Estimated by a model fitted to DFT

ML-DFT-HSE06 gives interstitial Cr next to interstitial K in alpha-quartz SiO2 (P3221) a binding energy (positive if they attract) (Fermi level at the valence band's top) of -1.42 eV.

estimated DFT-HSE06 predicts that the In_Ga-V_Ga complex in GaN has a binding energy (positive if they attract) (Fermi level at mid-gap) of 0.14 eV.

ML-estimated DFT-HSE06 gives the Fe_W-Y_W complex in 2H-S2W (P63/mmc) a binding energy (positive if they attract) (Fermi level at the conduction band's bottom) of -0.92 eV.

ML-DFT-HSE06 gives Ag on Si's site next to Pd on Si's site in diamond cubic Si (Fd-3m) a binding energy (positive if they attract) (Ag_Si(0) + Pd_Si(0) → Ag_Si–Pd_Si(0)) of 1.58 eV.

surrogate DFT-HSE06 gives Te on O's site next to W on Zr's site in HfZrO4 (Pc) (an ordered alloy) a binding energy (positive if they attract) (Te_O(0) + W_Zr(-3) → Te_O–W_Zr(-3)) of 1.36 eV.

estimated DFT-HSE06 predicts that the Sc_Si-O_i complex in 4H-CSi has a binding energy (positive if they attract) (Sc_Si(0) + O_i(0) → Sc_Si–O_i(0)) of 1.33 eV.

ML-estimated DFT-HSE06 gives the N_O-V_Hf complex in baddeleyite-type HfO2 a binding energy (positive if they attract) (between neutral defects) of 4.17 eV.

surrogate DFT-HSE06 gives the Zn_Ge-Cr_i complex in α-quartz GeO2 a binding energy (positive if they attract) (Zn_Ge(-2) + Cr_i(+1) → Zn_Ge–Cr_i(-1)) of 2.59 eV.

ML-predicted DFT-HSE06 gives the As_C-Au_C complex in diamond (C) a binding energy (positive if they attract) (As_C(+1) + Au_C(0) → As_C–Au_C(+1)) of 1.37 eV.

surrogate DFT-HSE06 predicts that Sb on Mg's site next to interstitial Li in MgO (Fm-3m) has a binding energy (positive if they attract) (Fermi level at the conduction band's bottom) of 0.96 eV.